Output of a DFT surrogate for real and hypothetical materials (not first-principles results):

formula	theory	remark	W_sep [J/m2]
Mo₂N(001) [I4₁/amd]/Ag₂BaSnSe₄(010) [I222] interface	ML-r2SCAN+rVV10	this method failed a lab check	1.6
ZnGa₂O₄(100) [Fd-3m]/AlAs(110) [F-43m] interface	ML-r2SCAN+rVV10	this method failed a lab check	2.2
F-43m AlSb(100) on R-3m RbYS2(0001), fit 2	ML-r2SCAN+rVV10	this method failed a lab check	0.2
Fm-3m Al(111) on I4/mmm Ba2ZrO4(001)	ML-r2SCAN+rVV10	this method failed a lab check	0.9
KBr(100) [Fm-3m]/Zr₃Al₃C₅(0001) [P6₃/mmc] interface	ML-r2SCAN+rVV10	this method failed a lab check	0.6
Pnnm OsP2(101) on P63/mmc NiSb(10-10)	ML-r2SCAN+rVV10	this method failed a lab check	1.8
YF₃(010) [Pnma]/ZrO₂(001) [P4₂/nmc] interface	ML-r2SCAN+rVV10	this method failed a lab check	1.2
YTaO₄(010) [P2/c]/Cu₂CdSnS₄(001) [I-42m] interface	ML-r2SCAN+rVV10	this method failed a lab check	0.5